Estimates for ideal, clean interfaces

surrogate r²SCAN+rVV10 gives Cmcm HfGe2(021) on I4/mmm Bi2O2Se(103) (remark: this method failed a lab check: work of separation) a work of separation of 1.23 J/m².

surrogate r²SCAN+rVV10 gives cubic ZnS(110)/monoclinic ZrS3(001) a work of separation of 0.29 J/m².

surrogate r²SCAN+rVV10 gives Cmcm LaRh(010) on I4/mmm La2O2Te(102) (remark: this method failed a lab check: work of separation) a work of separation of 0.88 J/m².

surrogate r²SCAN+rVV10 gives monoclinic MoO2(010)/monoclinic SrGa4O7(100) (remark: this method failed a lab check: work of separation) a work of separation of 1.54 J/m².

surrogate r²SCAN+rVV10 predicts that Fm-3m LaSb(100) on Fm-3m LaTe(100) has a work of separation of 1.4 J/m².

surrogate r²SCAN+rVV10 predicts that Fd-3m La2Sn2O7(100) on I4/mmm Sr4As2O(001) has a work of separation of 2.36 J/m².

surrogate r²SCAN+rVV10 predicts that monoclinic Nb2O5(001)/cubic Ag2O(110) has a work of separation of 0.65 J/m².

surrogate r²SCAN+rVV10 gives fcc Pt(111)/rhombohedral NaRhO2(0001) (remark: this method failed a lab check: work of separation) a work of separation of 1.29 J/m².

surrogate r²SCAN+rVV10 predicts that rhombohedral Y2C(10-14)/orthorhombic BaPd(010) has a work of separation of 0.93 J/m².

surrogate r²SCAN+rVV10 gives I41/amd Sn(110) on R-3m Sr2NBr(10-14) (remark: this method failed a lab check: work of separation) a work of separation of 0.87 J/m².

surrogate r²SCAN+rVV10 predicts that rock-salt NaH(100)/monoclinic ZrS3(001) has a work of separation of 0.32 J/m².

surrogate r²SCAN+rVV10 predicts that rhombohedral LiPb(11-20)/orthorhombic Zn2SnO4(010) [spinel (110)] (remark: this method failed a lab check: work of separation) has a work of separation of 1.99 J/m².

surrogate r²SCAN+rVV10 predicts that orthorhombic La3TaO7(100)/rock-salt CdO(100) has a work of separation of 1.01 J/m².

surrogate r²SCAN+rVV10 gives cubic YZn(111)/delafossite CuCrO2(11-20) (remark: this method failed a lab check: work of separation) a work of separation of 3 J/m².

surrogate r²SCAN+rVV10 predicts that orthorhombic P(010)/cubic Li2Te(110) has a work of separation of 0.33 J/m².

surrogate r²SCAN+rVV10 predicts that Pnma Sb2Se3(101) on F-43m ZnSe(110) has a work of separation of 0.26 J/m².

surrogate r²SCAN+rVV10 gives cubic ScAl3(100)/cubic Sc3InN(100) a work of separation of 2.51 J/m².

surrogate r²SCAN+rVV10 gives fcc Pd(110)/AlB2-type YSi2(11-20) a work of separation of 3.86 J/m².

surrogate r²SCAN+rVV10 predicts that Pm-3m AuZn(100) on Pm-3m Ca3PN(100) (remark: this method failed a lab check: work of separation) has a work of separation of 1.65 J/m².

surrogate r²SCAN+rVV10 predicts that zinc-blende ZnTe(110)/perovskite GdGaO3(001) has a work of separation of 0.55 J/m².

surrogate r²SCAN+rVV10 predicts that cubic HoTl(111)/cubic TbHg(100) has a work of separation of 2.6 J/m².

surrogate r²SCAN+rVV10 predicts that Sn(100) on MoC(10−10) (tungsten carbide structure) (remark: this method has passed no lab check, and failed one on pairs that react) has a work of separation of 1.97 J/m².

surrogate r²SCAN+rVV10 gives CoAl(110) on HfC(001) (remark: this method has passed no lab check, and failed one on pairs that react) a work of separation of 2.67 J/m².

surrogate r²SCAN+rVV10 predicts that cubic KMgF3(100)/orthorhombic Rb2Se3(010) has a work of separation of 0.51 J/m².

surrogate r²SCAN+rVV10 predicts that α-NdB3O6(10-1)/orthorhombic SrZrO3(010) has a work of separation of 1.32 J/m².

surrogate r²SCAN+rVV10 gives tetragonal NbP(001)/bcc Cr(110) a work of separation of 3.82 J/m².

surrogate r²SCAN+rVV10 gives rhombohedral LiRhO2(10-14)/orthorhombic CaZrO3(010) a work of separation of 2.19 J/m².

surrogate r²SCAN+rVV10 gives hexagonal SrAgP(10-10)/cubic SrS(100) a work of separation of 0.69 J/m².

surrogate r²SCAN+rVV10 predicts that hexagonal InN(10-10)/tetragonal Th2N2Te(101) has a work of separation of 1.26 J/m².

surrogate r²SCAN+rVV10 predicts that tetragonal AgInSe2(101)/hexagonal BN(0001) has a work of separation of 0.24 J/m².

surrogate r²SCAN+rVV10 gives La(001) on Ti-ended Ti2GaC(0001) (211 MAX structure) (remark: this method has passed no lab check, and failed one on pairs that react) a work of separation of 2.58 J/m².

surrogate r²SCAN+rVV10 predicts that rock-salt NaI(110)/cubic PbTe(110) has a work of separation of 0.6 J/m².